Estimates for ideal, clean interfaces

{"compound": "Cmcm Pd3Te2(010) on P-4m2 Si3Ge(112) [diamond structure (110)]", "method": "ML-estimated r²SCAN+rVV10", "remark": "this method failed a lab check: work of separation", "work of separation [J/m²]": 1.9}
{"compound": "bcc Nb(111) covered by hexagonal Cr₂AlC(0001)", "method": "ML-estimated r²SCAN+rVV10", "work of separation [J/m²]": 4.3}
{"compound": "rhombohedral RbTbSe₂(0001) covered by rhombohedral Sb(0001)", "method": "ML-estimated r²SCAN+rVV10", "remark": "this method failed a lab check: work of separation", "work of separation [J/m²]": 0.2}
{"compound": "In(101) deposited on LaGaO₃(100) (orthorhombic perovskite structure)", "method": "ML-estimated r²SCAN+rVV10", "remark": "this method failed a lab check: a work of adhesion's change between two substrates", "work of separation [J/m²]": 0.9}
{"compound": "cubic ZrMo₂(111) covered by cubic ZrRu(110)", "method": "ML-estimated r²SCAN+rVV10", "work of separation [J/m²]": 4.8}
{"compound": "rhombohedral LaCuO₃(112̄0) covered by L12 VRh₃(110)", "method": "ML-estimated r²SCAN+rVV10", "work of separation [J/m²]": 4.1}
{"compound": "monoclinic TiS₃(101) covered by tetragonal Sn(101)", "method": "ML-estimated r²SCAN+rVV10", "remark": "this method failed a lab check: work of separation", "work of separation [J/m²]": 0.5}
{"compound": "cubic ZnGa₂O₄(100) covered by spinel Co₃O₄(100)", "method": "ML-estimated r²SCAN+rVV10", "work of separation [J/m²]": 4.7}
{"compound": "rhombohedral BaGeF₆(011̄2) covered by tetragonal CuAl₂(211)", "method": "ML-estimated r²SCAN+rVV10", "remark": "this method failed a lab check: work of separation", "work of separation [J/m²]": 0.8}
{"compound": "Fm-3m Al(111) on R-3m RbLaO2(0001)", "method": "ML-estimated r²SCAN+rVV10", "remark": "this method failed a lab check: work of separation", "work of separation [J/m²]": 0.3}
{"compound": "tetragonal Pr₂O₂Te(101) covered by orthorhombic SrSn(010)", "method": "ML-estimated r²SCAN+rVV10", "remark": "this method failed a lab check: work of separation", "work of separation [J/m²]": 0.7}
{"compound": "body-centered tetragonal In(110) covered by hexagonal Cr₂AlC(0001)", "method": "ML-estimated r²SCAN+rVV10", "work of separation [J/m²]": 3}